Rough figures, taken from calculations and perturbed at random

{"formula": "monoclinic HfO₂", "case": "Cuᵢ-Zr_Hf complex", "xc": "approximate HSE", "binding energy Eb for neutral defects (positive means attraction) [eV]": 0.43}
{"formula": "C", "sg": "Fd-3m", "case": "N on C's site next to Sn on C's site", "xc": "approximate HSE", "binding energy Eb for (N_C-Sn_C)[+] from N_C[+] + Sn_C[0] (positive means attraction) [eV]": 1.69}
{"formula": "CuAu-I ordered InGaAs2", "sg": "P-4m2", "case": "Be on Ga's site next to Zn on Ga's site, an ordered alloy", "xc": "approximate HSE", "binding energy Eb for EF at the CBM (positive means attraction) [eV]": -0.06}
{"formula": "4H-SiC", "sg": "P63mc", "case": "S on C's site next to Sc on Si's site", "xc": "approximate HSE", "binding energy Eb for neutral defects (positive means attraction) [eV]": 2.75}
{"formula": "c-In₂O₃", "case": "Sn_In-F_O complex", "xc": "approximate HSE", "binding energy Eb for Fermi level at the host's own trapped hole's level (positive means attraction) [eV]": -0.86}
{"formula": "β-Si₃N₄", "sg": "P6₃/m", "case": "Hᵢ-V_Si complex", "xc": "approximate HSE", "remark": "the host may rearrange around v_Si–H_i(0); v_Si can rearrange into a lower defect", "binding energy Eb for (V_Si-Hᵢ)[0] from V_Si[-] + Hᵢ[+] (positive means attraction) [eV]": 2.46}
{"formula": "anatase TiO2", "sg": "I41/amd", "case": "Nb on Ti's site next to a vacancy of O", "xc": "approximate HSE", "binding energy Eb for (Nb_Ti-V_O)[3+] from Nb_Ti[+] + V_O[2+] (positive means attraction) [eV]": -0.32}
{"formula": "wurtzite BeO", "sg": "P63mc", "case": "vacancy of Be next to a vacancy of Be", "xc": "approximate HSE", "remark": "v_Be–v_Be(-4) may not be converged; v_Be–v_Be can rearrange into a lower defect", "binding energy Eb for EF at the CBM (positive means attraction) [eV]": -2.15}
{"formula": "c-Si", "case": "Sb_Si-Pt_Si complex", "xc": "approximate HSE", "binding energy Eb for EF at midgap (positive means attraction) [eV]": 0.66}
{"formula": "zinc-blende GaAs", "sg": "F-43m", "case": "Ga on As's site next to Mg on Ga's site", "xc": "approximate HSE", "binding energy Eb for (Ga_As-Mg_Ga)[2-] from Ga_As[-] + Mg_Ga[-] (positive means attraction) [eV]": -0.2}
{"formula": "α-Al₂O₃", "sg": "R-3c", "case": "Hf_Al-F_O complex", "xc": "approximate HSE", "binding energy Eb for (F_O-Hf_Al)[-] from F_O[-] + Hf_Al[0] (positive means attraction) [eV]": 2.48}
{"formula": "wurtzite AlN", "sg": "P63mc", "case": "Ga on Al's site next to Zn on Al's site", "xc": "approximate HSE", "binding energy Eb for (Ga_Al-Zn_Al)[-] from Ga_Al[0] + Zn_Al[-] (positive means attraction) [eV]": -0.29}
{"formula": "tungstenite (WS₂)", "sg": "P6₃/mmc", "case": "Ta_W-N_S complex", "xc": "approximate HSE", "binding energy Eb for neutral defects (positive means attraction) [eV]": 0.27}
{"formula": "InGaZnO₄", "sg": "P2/m", "case": "V_In-Hf_In complex, alloy in an ordered configuration", "xc": "approximate HSE", "remark": "the host may rearrange around Hf_In–v_In(+1); Hf_In–v_In can rearrange into a lower defect; the host may rearrange around v_In(0)", "binding energy Eb for EF at the VBM (positive means attraction) [eV]": 0.66}
{"formula": "beta-Ga2O3", "sg": "C2/m", "case": "Ca on Ga's site next to In on Ga's site", "xc": "approximate HSE", "binding energy Eb for neutral defects (positive means attraction) [eV]": -0.06}
{"formula": "monoclinic ZrO₂", "case": "Oᵢ-Ge_Zr complex", "xc": "approximate HSE", "binding energy Eb for (Ge_Zr-Oᵢ)[4-] from Ge_Zr[2-] + Oᵢ[2-] (positive means attraction) [eV]": -0.21}